Surrogate-model predictions for known or invented materials (not first-principles results).

When C<sub>14</sub>H<sub>24</sub>AuKN<sub>2</sub>O<sub>6</sub>Te<sub>2</sub> (P-1) is calculated with ML-r2SCAN+rVV10 shifted to the HSE06 gap, the long-wavelength refractive-index anisotropy is 0.203.
When K6Hf2ZrS9 (P21/m) is calculated with ML-r2SCAN shifted to the HSE06 gap, the long-wavelength refractive-index anisotropy is 0.136.
When C<sub>15</sub>H<sub>15</sub>FS<sub>3</sub> (P2<sub>1</sub>) is calculated with ML-r2SCAN+rVV10 shifted to the HSE06 gap, the long-wavelength refractive-index anisotropy is 0.240.
When InBiBr<sub>6</sub> (C2) is calculated with ML-r2SCAN+rVV10 shifted to the HSE06 gap, the long-wavelength refractive-index anisotropy is 0.050.
When SrGe(VO4)2 (C2/m) is calculated with ML-r2SCAN+U shifted to the HSE06 gap, the long-wavelength refractive-index anisotropy is 0.070.
When UK<sub>2</sub>S<sub>2</sub>Cl<sub>2</sub> (P-1) is calculated with ML-r2SCAN+rVV10 shifted to the HSE06 gap, the long-wavelength refractive-index anisotropy is 0.190.
When PbCa<sub>2</sub>Li<sub>6</sub>O<sub>6</sub> (R-3) is calculated with ML-r2SCAN shifted to the HSE06 gap, the long-wavelength refractive-index anisotropy is 0.0205.
We ran ML-r2SCAN+rVV10 shifted to the HSE06 gap on Cs<sub>8</sub>As<sub>2</sub>Se (Immm) and found that its long-wavelength refractive-index anisotropy is 0.100.
When Mo<sub>2</sub>Ba<sub>3</sub>O<sub>7</sub> (Fmmm) is calculated with ML-r2SCAN+U shifted to the HSE06 gap, the long-wavelength refractive-index anisotropy is 0.147.
We ran ML-r2SCAN shifted to the HSE06 gap on PbGe<sub>7</sub>P<sub>12</sub> (R-3) and found that its long-wavelength refractive-index anisotropy is 0.132.
When C<sub>22</sub>H<sub>26</sub>Cl<sub>2</sub>Li<sub>2</sub>O<sub>2</sub> (P-1) is calculated with ML-r2SCAN+rVV10 shifted to the HSE06 gap, the long-wavelength refractive-index anisotropy is 0.250.
When Li2AcZn2N3 (R3m) is calculated with ML-r2SCAN shifted to the HSE06 gap, the long-wavelength refractive-index anisotropy is 0.156.